Estimated by a model fitted to DFT

{"compound": "TiN(001) on La2O3(0001) (A-type sesquioxide structure)", "method": "ML-r2SCAN+rVV10", "remark": "this method failed a lab check: a work of adhesion's change between two substrates", "work of separation W_sep [J/m^2]": 1.02}
{"compound": "VH₂ (111) (Fm3̄m)/NdB₆ (111) (Pm3̄m) interface", "method": "ML-r2SCAN+rVV10", "work of separation W_sep [J/m^2]": 2.2}
{"compound": "NiGe (001) (Pnma)/KTbS₂ (0001) (R3̄m) interface", "method": "ML-r2SCAN+rVV10", "remark": "this method failed a lab check: work of separation", "work of separation W_sep [J/m^2]": 0.32}
{"compound": "Fd-3m LaRu2(111) on P6/mmm ThNi2(10-11)", "method": "ML-r2SCAN+rVV10", "work of separation W_sep [J/m^2]": 2.75}
{"compound": "I4/mcm Ir3Si(101) on I41/amd NbBO4(110)", "method": "ML-r2SCAN+rVV10", "remark": "this method failed a lab check: work of separation", "work of separation W_sep [J/m^2]": 1.84}
{"compound": "Co₂MnGa (110) (Fm3̄m)/ThNiSn (110) (F4̄3m) interface", "method": "ML-r2SCAN+rVV10", "remark": "this method failed a lab check: work of separation", "work of separation W_sep [J/m^2]": 2.92}
{"compound": "I4/mcm Zr2Ni(101) on Pnnm OsSb2(010)", "method": "ML-r2SCAN+rVV10", "remark": "this method failed a lab check: work of separation", "work of separation W_sep [J/m^2]": 3.03}
{"compound": "Mo₃Si (110) (Pm3̄n)/ScAl₃ (110) (Pm3̄m) interface", "method": "ML-r2SCAN+rVV10", "work of separation W_sep [J/m^2]": 4.53}
{"compound": "NdHg (110) (Pm3̄m)/GaSb (110) (F4̄3m) interface", "method": "ML-r2SCAN+rVV10", "remark": "this method failed a lab check: work of separation", "work of separation W_sep [J/m^2]": 1.36}
{"compound": "Ag (111) (Fm3̄m)/InP (111)A (F4̄3m) interface", "method": "ML-r2SCAN+rVV10", "remark": "this method failed a lab check: work of separation", "work of separation W_sep [J/m^2]": 1.18}
{"compound": "Nb₃B₂ (111) (P4/mbm)/CuAu (110) (P4/mmm) interface", "method": "ML-r2SCAN+rVV10", "work of separation W_sep [J/m^2]": 3.66}
{"compound": "NaI (100) (Fm3̄m)/NaBr (100) (Fm3̄m) interface", "method": "ML-r2SCAN+rVV10", "work of separation W_sep [J/m^2]": 0.17}
{"compound": "P6/mmm HfB2(11-20) on Pm-3m LuPd(100)", "method": "ML-r2SCAN+rVV10", "work of separation W_sep [J/m^2]": 4.06}
{"compound": "LaZn (110) (Pm3̄m)/ZrS (001) (P4/nmm) interface", "method": "ML-r2SCAN+rVV10", "work of separation W_sep [J/m^2]": 1.26}
{"compound": "TiB₂ (101̄1) (P6/mmm)/CoSn₂ (101) (I4/mcm) interface", "method": "ML-r2SCAN+rVV10", "work of separation W_sep [J/m^2]": 2.21}
{"compound": "C2/m CuAl(10-1) on Pnma TlAgTe(101)", "method": "ML-r2SCAN+rVV10", "remark": "this method failed a lab check: work of separation", "work of separation W_sep [J/m^2]": 1.2}
{"compound": "Pm-3m ErMg(100) on Cmcm NiB(010)", "method": "ML-r2SCAN+rVV10", "work of separation W_sep [J/m^2]": 3.18}
{"compound": "K (110) (Im3̄m)/ErMg (100) (Pm3̄m) interface", "method": "ML-r2SCAN+rVV10", "work of separation W_sep [J/m^2]": 0.72}
{"compound": "RhF₃ (011̄2) (R3̄c)/LiO (0001) (P6₃/mmc) interface", "method": "ML-r2SCAN+rVV10", "work of separation W_sep [J/m^2]": 1.27}
{"compound": "I4122 CdAs2(100) on I4/mmm Ca4As2O(101)", "method": "ML-r2SCAN+rVV10", "work of separation W_sep [J/m^2]": 1.38}
{"compound": "Hf₃AlN (001) (Cmcm)/Zr (101̄0) (P6₃/mmc) interface", "method": "ML-r2SCAN+rVV10", "work of separation W_sep [J/m^2]": 3.7}
{"compound": "Ni (111)/WSi₂ (110) interface", "method": "ML-r2SCAN+rVV10", "remark": "this method has passed no lab check, and failed one on pairs that react", "work of separation W_sep [J/m^2]": 4.5}
{"compound": "ScPt₃ (111) (Pm3̄m)/SrF₂ (110) (Fm3̄m) interface", "method": "ML-r2SCAN+rVV10", "remark": "this method failed a lab check: work of separation", "work of separation W_sep [J/m^2]": 0.9}
{"compound": "Pd (111)/Nb₂C (0001) interface", "method": "ML-r2SCAN+rVV10", "remark": "this method has passed no lab check, and failed one on pairs that react", "work of separation W_sep [J/m^2]": 5.4}